These calculated values have been blurred a little, so none is exact

polar orthorhombic HfO2, one Zr atom in place of a host Hf atom adjacent to a single O vacancy by approximate HSE06 → ε(-1/-2) above the valence band maximum 5.46 eV
zinc-blende InP, O substituting for P immediately neighbouring interstitial H by approximate HSE06 (remark: O_P–H_i(0) has rearranged away from the named sites) → ε(+2/0) above the valence band maximum 1.04 eV
MgO [Fm-3m], Mg vacancy adjacent to the N_O substitutional defect by approximate HSE06 (remark: N_O–v_Mg can rearrange into a lower defect) → thermodynamic charge transition level (-2/-3) from the valence band 4.08 eV
β-Si3N4, magnesium in place of one silicon atom beside substitutional aluminum on the silicon sublattice by approximate HSE06 → ε(-1/-2) referenced to the valence band edge 1.54 eV
molybdenite (MoS2) [P63/mmc], vacant S site as a nearest neighbour of Cl occupying one S site by approximate HSE06 (remark: Cl_S–v_S(+1) has its parts in two layers) → location of ε(+1/0) above the valence band edge 0.54 eV
alpha-quartz SiO2, Hf on Si's site next to a vacancy of O by approximate HSE06 → E(0/-1) − E_VBM 7.41 eV
α-Al2O3, C on Al's site next to a vacancy of Al by approximate HSE06 (remark: C_Al–v_Al(-4) may not be converged; C_Al–v_Al(-5) may not be converged) → -4/-5 level, VBM-referenced 7.09 eV
HfZrO4 [Pc], Ti at a site normally held by Hf and Al on the Hf sublattice side by side, an ordered alloy by approximate HSE06 (remark: Al_Hf–Ti_Hf(+1) can rearrange into a lower defect; Al_Hf–Ti_Hf can rearrange into a lower defect; the host may rearrange around Al_Hf–Ti_Hf(+1)) → position of the +1/0 level above the VBM 0.5 eV
hexagonal La2O3 [P-3m1], O vacancy by approximate HSE06 → +1/0 charge-state transition energy above the VBM 4.06 eV
zinc-blende ZnS [F-43m], vacancy on the Zn sublattice and an empty Zn lattice site side by side by approximate HSE06 (remark: v_Zn–v_Zn(-4) is lower with its parts further apart; v_Zn–v_Zn(-4) may not be converged; v_Zn–v_Zn can rearrange into a lower defect) → location of ε(-3/-4) above the valence band edge 2.3 eV
cuprite Cu2O, Zn-on-Cu substitution in the first coordination shell of Mg on the Cu sublattice by approximate HSE06 (remark: the host may rearrange around Mg_Cu–Zn_Cu(0); the host may rearrange around Mg_Cu–Zn_Cu(-1); at or just beyond a band edge in HSE06) → 0/-1 ionization level above the VBM 1.83 eV
rhombohedral LaAlO3 [R-3c], substitutional Mg on the Al sublattice paired with a V_La vacancy by approximate HSE06 (remark: the host may rearrange around Mg_Al–v_La(+1); a lower state of Mg_Al–v_La(+1) may be missing; the host may rearrange around Mg_Al–v_La(0)) → +1/0 ionization level above the VBM 0.57 eV